# Values estimated by a neural network for possibly hypothetical materials

When K₂TaBi₄SbO₁₂ (No. 2) is calculated with ML-DFT-HSE06, the estimated electronic band gap is 3.83 eV.